At the ML-r²SCAN level, Rb3LuO4(OH)2·3H2O [#15] shows a static k value of 8.3. At the ML-HSE06 + spin-orbit coupling level, In0.6875Ga0.3125P/GaAs on In0.1875Al0.8125As(001) (remark: this method failed a lab check) shows a CBM of GaAs relative to In0.6875Ga0.3125P of -0.06 eV. At the ML-r²SCAN level, the Sr–Ir exchange defect in Sr7CuTe2Ir8 [#194] (charge: 0) shows a site-exchange energy for two neighboring atoms of 3.87 eV. At the ML-r2SCAN+rVV10 level, Ba9Sr7La7Y7SO43 [P-1] shows an average lattice thermal conductivity κL at 300 K without isotope scattering (Boltzmann transport equation, r2SCAN) of 1.44 W m⁻¹ K⁻¹. At the ML-PBEsol+U level, La2CoCu3SiWO11 [P-1] (remark: without LO-TO splitting) shows an ω_max(Γ) of 926 cm⁻¹. At the ML-r²SCAN level, SmSeBr [#14] shows a static k value of 12.3. At the ML-r²SCAN level, a neutral O monovacancy in CaSO4 [#24] (O-rich chemical potentials) shows a ΔEf of 2.77 eV. At the ML-r²SCAN level, RhAu2Ga8 [C2/m] shows a rigidity modulus of 27.4 GPa. According to ML-r²SCAN, the Au–Al exchange defect in LaAu2Al4 [#62] (charge: 0) has a site-exchange energy for two neighboring atoms of 0.91 eV. At the ML model of the study of adsorption in HSE06+D4 (starting from r2SCAN's structures) level, a (100)-oriented RhPS surface [#198] shows an energy of adsorption of OH from the D4-corrected HSE06 hybrid functional of -0.48 eV. According to ML-r²SCAN, Lu deposited on ZrO2 (remark: a learned potential made the glass) has a work per unit area to separate the interface without relaxation of 5.23 J/m^2. According to ML-r2SCAN+rVV10, AgMg(110) deposited on YVO4(110) (remark: this method failed a lab check) has an interfacial work of separation of 0.89 J/m^2. According to ML-r2SCAN with hybrid band edges, Si0.8Nb0.2O2.1 on a GaSb substrate (remark: a learned potential made the glass; this method failed a lab check) has a CBM of Si0.8Nb0.2O2.1 relative to GaSb of 2.22 eV. According to ML-r²SCAN, Nb-doped hcp-Co at 800 K has a ΔG_seg (bulk → GB) of -0.48 eV. At the ML-r²SCAN level, HfScPt6 [#194] shows a Drude plasma frequency of 3.55 eV. According to ML-r2SCAN+rVV10, SrHg(100)/Sr2Nb2O7(010) (remark: this method failed a lab check) has an interfacial work of separation of 1.21 J/m^2. At the ML-r2SCAN+U level, LaWO4 [#15] (for T = 300 K) shows a lattice contribution to thermal conductivity in the isotopically pure limit of 3.5 W m⁻¹ K⁻¹. At the ML-r2SCAN+rVV10 level, Li(110) on C-ended MoC(0001) (tungsten carbide structure) (remark: this method failed a lab check) shows an interfacial work of separation of 4.07 J/m^2. At the ML-r2SCAN+rVV10 level, a-Ti38C62 (at.%, 1.996 g/cm3) (remark: a learned potential made the glass) shows a Young's modulus of 182 GPa. According to ML-r2SCAN with HSE06 band edges, AlGaAs2(001) with a LaPt5 overlayer (remark: this method failed a lab check) has a φBn of 0.97 eV. According to ML-RPBE, a (211)-oriented TbScTe3 surface [#46] has a RPBE adsorption energy of N of 0.76 eV. At the ML-r²SCAN level, NbTaO5 [#84] shows an electronic dielectric permittivity εel (r2SCAN meta-GGA) of 4.63. According to ML-r²SCAN, Si3Y deposited on Al2O3, with 2 interfacial O atoms per nm² (remark: a learned potential made the glass) has a work per unit area to separate the interface without relaxation of 2.18 J/m^2. At the ML-r2SCAN+rVV10 with HSE06 band edges level, Br incorporated on the Se sublattice in Li2SnSe3 [#44] (remark: further charges may be stable) shows an ε(−/0) − Ev of 1.44 eV.